a-Ho0.6Al0.4O0.91N0.39/4H-SiC by ML-r2SCAN with hybrid band edges (remark: a learned potential made the glass; this method failed a lab check; 4f levels left out) -> conduction band discontinuity (Ho0.6Al0.4O0.91N0.39 relative to 4H-SiC) 0.15 eV
a-Ta2Co2O7/Ge by ML-r2SCAN with hybrid band edges (remark: a learned potential made the glass; this method failed a lab check) -> conduction band discontinuity (Ta2Co2O7 relative to Ge) 1.92 eV
a-Sm0.8Nb0.2O1.7/GaN by ML-r2SCAN with hybrid band edges (remark: a learned potential made the glass; this method failed a lab check; 4f levels left out) -> conduction band discontinuity (Sm0.8Nb0.2O1.7 relative to GaN) 1.32 eV
a-Al0.7Zr0.3O1.2N0.3/GaN by ML-r2SCAN with hybrid band edges (remark: a learned potential made the glass; this method failed a lab check) -> conduction band discontinuity (Al0.7Zr0.3O1.2N0.3 relative to GaN) 1.70 eV
a-Ge0.8Si0.2O1.45N0.36/single-layer MoTe2 by ML-r2SCAN with hybrid band edges (remark: a learned potential made the glass; this method failed a lab check) -> conduction band discontinuity (Ge0.8Si0.2O1.45N0.36 relative to MoTe2) 0.36 eV
a-Er0.7Hf0.3O1.65/3C-SiC by ML-r2SCAN with hybrid band edges (remark: a learned potential made the glass; this method failed a lab check; 4f levels left out) -> conduction band discontinuity (Er0.7Hf0.3O1.65 relative to 3C-SiC) 2.83 eV
a-Ga0.5Dy0.5O1.29N0.14/GaN by ML-r2SCAN with hybrid band edges (remark: a learned potential made the glass; this method failed a lab check; 4f levels left out) -> conduction band discontinuity (Ga0.5Dy0.5O1.29N0.14 relative to GaN) 0.94 eV
a-Zr0.7Mg0.3O1.7/SiGe by ML-r2SCAN with hybrid band edges (remark: a learned potential made the glass; this method failed a lab check) -> conduction band discontinuity (Zr0.7Mg0.3O1.7 relative to SiGe) 1.83 eV
a-Lu0.6Ti0.4O1.7/4H-SiC by ML-r2SCAN with hybrid band edges (remark: a learned potential made the glass; this method failed a lab check) -> conduction band discontinuity (Lu0.6Ti0.4O1.7 relative to 4H-SiC) -0.03 eV
a-TaAlO4/Si by ML-r2SCAN with hybrid band edges (remark: a learned potential made the glass; this method failed a lab check) -> conduction band discontinuity (TaAlO4 relative to Si) 0.94 eV
a-Ba0.7La0.3O1.15/single-layer WSe2 by ML-r2SCAN with hybrid band edges (remark: a learned potential made the glass; this method failed a lab check) -> conduction band discontinuity (Ba0.7La0.3O1.15 relative to WSe2) 2.50 eV
a-Er0.6Tb0.4O1.5/Si by ML-r2SCAN with hybrid band edges (remark: a learned potential made the glass; this method failed a lab check; 4f levels left out) -> conduction band discontinuity (Er0.6Tb0.4O1.5 relative to Si) 1.54 eV